Estimates for ideal, clean interfaces

1. Pnma Ir2Si(001) on Fm-3m LuS(100): ML-r2SCAN+rVV10 work of separation per unit area 2.8 J m⁻²